Estimated by a model fitted to DFT

orthorhombic chromium monoboride (010) deposited on tin selenide (100) [Pnma] by ML-estimated r²SCAN+rVV10 (remark: this method failed a lab check: work of separation) => work of separation per unit area 2.05 J/m²
rhombohedral barium hexafluorostannate (10-10) deposited on tetragonal calcium molybdate (001) by ML-estimated r²SCAN+rVV10 => work of separation per unit area 0.57 J/m²
Pnma TiB(001) on P6/mmm TiB2(10-12) by ML-estimated r²SCAN+rVV10 => work of separation per unit area 6.67 J/m²
cubic PtSn2 (110) deposited on trigonal samarium oxysulfide (01-11) by ML-estimated r²SCAN+rVV10 (remark: this method failed a lab check: work of separation) => work of separation per unit area 0.58 J/m²
Ni(111) on V-ended V3Si(001) (A15 structure) by ML-estimated r²SCAN+rVV10 (remark: this method has passed no lab check, and failed one on pairs that react) => interface separation energy 4.31 J/m²
orthorhombic titanium monoboride (001) deposited on cubic Ta3Al2C (100) by ML-estimated r²SCAN+rVV10 => work of separation per unit area 4.61 J/m²
cubic dysprosium dihydride (111) deposited on cubic TmIn3 (100) by ML-estimated r²SCAN+rVV10 => work of separation per unit area 1.52 J/m²
rhombohedral nickel subsulfide (10-11) deposited on hexagonal technetium (0001) by ML-estimated r²SCAN+rVV10 => work of separation per unit area 2.96 J/m²
orthorhombic nickel monosilicide (001) deposited on tetragonal barium hydride bromide (001) by ML-estimated r²SCAN+rVV10 (remark: this method failed a lab check: work of separation) => work of separation per unit area 0.38 J/m²
Pm-3m VTc(110) on I4/mmm SrGa4(101) by ML-estimated r²SCAN+rVV10 => work of separation per unit area 3.39 J/m²
hexagonal technetium (10-10) deposited on orthorhombic Cu3Sn (021) by ML-estimated r²SCAN+rVV10 => work of separation per unit area 4 J/m²
tetragonal cobalt distannide (110) deposited on titanium disilicide (001) [Cmcm] by ML-estimated r²SCAN+rVV10 => work of separation per unit area 2.04 J/m²
cubic vanadium nitride (100) deposited on tetragonal MnIr (112) by ML-estimated r²SCAN+rVV10 => work of separation per unit area 2.79 J/m²
cubic TiIr3 (100) deposited on orthorhombic zinc monoarsenide (001) by ML-estimated r²SCAN+rVV10 (remark: this method failed a lab check: work of separation) => work of separation per unit area 3.31 J/m²
C2/m Ni3Sn4(20-1) on Pmmn Cu3Al(100) by ML-estimated r²SCAN+rVV10 => work of separation per unit area 2.28 J/m²
cubic NbRuSb (110) deposited on tetragonal copper zinc germanium sulfide (110) by ML-estimated r²SCAN+rVV10 => work of separation per unit area 1.64 J/m²